Estimates from a network trained on simulations for known or invented materials

Calculations on a neutral missing Pm atom (v_Pm) in IrMg2Pm (space group C2/m, monoclinic) (Pm-rich) with ML-r²SCAN yield a formation energy E_f of 3.09 eV.

With ML-HSE, we obtain for Ca(HSeO3)2·4H2O (space group C2/c) an estimated band-gap energy of 6.38 eV.